Surrogate-model predictions

We ran ML-r2SCAN+rVV10 on Al(001) on HfSi(111) (FeB structure) (remark: this method has passed no lab check, and failed one on pairs that react) and found that its work of separation is 2.4 J/m2. We ran ML-r2SCAN+rVV10 on NdS (100) [Fm-3m] on NbFeSb (110) [F-43m] (remark: this method failed a lab check: work of separation) and found that its work of separation is 1.7 J/m2. We ran ML-r2SCAN+rVV10 on BaMoO3 (100) [Pm-3m] on AgInO2 (01-12) [R-3m] (remark: this method failed a lab check: work of separation) and found that its work of separation is 1.4 J/m2. When TiGe2 (010) [Fddd] on Si (111) [Fd-3m] is calculated with ML-r2SCAN+rVV10 (remark: this method failed a lab check: work of separation), the work of separation is 2.1 J/m2. When HoTl (110) [Pm-3m] on Cu6Sn5 (001) [C2/c] is calculated with ML-r2SCAN+rVV10, the work of separation is 2.3 J/m2. When NbN (100) [Fm-3m] on LiOH (001) [P4/nmm] is calculated with ML-r2SCAN+rVV10 (remark: this method failed a lab check: work of separation), the work of separation is 0.6 J/m2. When NiSb2 (010) [Pnnm] on Dy2O3 (110) [Ia-3] is calculated with ML-r2SCAN+rVV10 (remark: this method failed a lab check: work of separation), the work of separation is 1 J/m2. When AgScO2 (01-12) [R-3m] on BaTiF6 (10-10) [R-3m] is calculated with ML-r2SCAN+rVV10, the work of separation is 0.7 J/m2. We ran ML-r2SCAN+rVV10 on Co (0001) [P63/mmc] on TiSi (110) [Pnma] and found that its work of separation is 3.5 J/m2. We ran ML-r2SCAN+rVV10 on Sc5Ge3 (0001) [P63/mcm] on LaOF (101) [P4/nmm] (remark: this method failed a lab check: work of separation) and found that its work of separation is 1.3 J/m2. We ran ML-r2SCAN+rVV10 on TaB2 (0001) [P6/mmm] on LaPt2 (110) [Fd-3m] and found that its work of separation is 4.2 J/m2. When Pnma MoGe2(001) on R-3m Sr2NBr(10-14) is calculated with ML-r2SCAN+rVV10 (remark: this method failed a lab check: work of separation), the work of separation is 1.1 J/m2. We ran ML-r2SCAN+rVV10 on Al (100) [Fm-3m] on Nb3B4 (001) [Immm] and found that its work of separation is 3.9 J/m2. When LaRh2 (111) [Fd-3m] on YSi2 (001) [I41/amd] is calculated with ML-r2SCAN+rVV10, the work of separation is 3.4 J/m2. We ran ML-r2SCAN+rVV10 on Pm-3m TbHg(100) on Cmcm CrB(111) and found that its work of separation is 3.3 J/m2. When LaPt2 (110) [Fd-3m] on ErAs (100) [Fm-3m] is calculated with ML-r2SCAN+rVV10, the work of separation is 2 J/m2. We ran ML-r2SCAN+rVV10 on Mo (111) [Im-3m] on TiSi2 (021) [Cmcm] and found that its work of separation is 4.4 J/m2. We ran ML-r2SCAN+rVV10 on MgO (100) [Fm-3m] on CaZrO3 (100) [Pnma] and found that its work of separation is 0.8 J/m2. We ran ML-r2SCAN+rVV10 on Cmcm Hf3AlN(010) on P-4m2 HgCdTe2(100) [zincblende (110)] (remark: this method failed a lab check: work of separation) and found that its work of separation is 2.5 J/m2. We ran ML-r2SCAN+rVV10 on GeO2 (10-11) [P3121] on Te (10-10) [P3121] and found that its work of separation is 0.7 J/m2. We ran ML-r2SCAN+rVV10 on MgB4 (100) [Pnma] on GeSe (100) [Pnma] and found that its work of separation is 0.6 J/m2. We ran ML-r2SCAN+rVV10 on Lu (10-10) [P63/mmc] on NbGa3 (112) [I4/mmm] and found that its work of separation is 3.1 J/m2. When Pd5B2 (100) [C2/c] on ZrO2 (110) [Pca21] is calculated with ML-r2SCAN+rVV10 (remark: this method failed a lab check: work of separation), the work of separation is 1.6 J/m2. We ran ML-r2SCAN+rVV10 on Pt (111) [Fm-3m] on Cr3Si (100) [Pm-3n] and found that its work of separation is 4.9 J/m2.